Surrogate-model predictions

Crystal; Functional; Remark; Work of separation [J/m²]
AuZn(110) covered by NbIr(101); ML-predicted r²SCAN+rVV10; -; 3.27
LiCoO2(0001) covered by MgB2(10-11); ML-predicted r²SCAN+rVV10; this method failed a lab check: work of separation; 0.68
BeF2(01-11) covered by IrO2(110); ML-predicted r²SCAN+rVV10; this method failed a lab check: work of separation; 1.3
PbBrF(001) covered by NdTe(100); ML-predicted r²SCAN+rVV10; this method failed a lab check: work of separation; 0.41
C-terminated Ti3AlC(111) (antiperovskite type)–Al(111) interface; ML-predicted r²SCAN+rVV10; this method has passed no lab check, and failed one on pairs that react; 3.11
ZnSb2O6(100) covered by Zr2Si(211); ML-predicted r²SCAN+rVV10; this method failed a lab check: work of separation; 4.25
PdCu3(100) covered by TaB2(0001); ML-predicted r²SCAN+rVV10; -; 4.65
Sr3P4(100) covered by SrGa4(112); ML-predicted r²SCAN+rVV10; this method failed a lab check: work of separation; 1.05
rhombohedral GeTe(11-20) covered by ZnP2(001); ML-predicted r²SCAN+rVV10; -; 0.49
KAuO2(010) covered by NdSe(100); ML-predicted r²SCAN+rVV10; this method failed a lab check: work of separation; 0.37
Bi2Ir2O7(100) covered by ZrSiSe(001); ML-predicted r²SCAN+rVV10; -; 0.68
LaPb3(100) covered by Au(110); ML-predicted r²SCAN+rVV10; -; 2.24